Q: What does ML-r²SCAN give for CGe2Ru2Y2 (Cmcm)?
A: The shear modulus is 68 GPa.

Task: estimate the ML-HSE06 + spin-orbit coupling result for the junction between In0.125Ga0.875Sb and In0.0625Al0.9375As (substrate: In0.375Al0.625As(001)) (remark: this method failed a lab check).
Answer: electron barrier from the first layer into the second -0.10 eV

Q: What does ML-HSE give for K8Na16MnCu7O16 (I4mm)?
A: The static dielectric constant is 9.1.

Task: estimate the ML-r²SCAN with HSE06 band edges result for Zn_{Au} in AuInSe4Zn2 (I-42m) (growth conditions most conducive to defect formation) (remark: further charges may be stable).
Answer: formation energy with Fermi level in mid gap 0.04 eV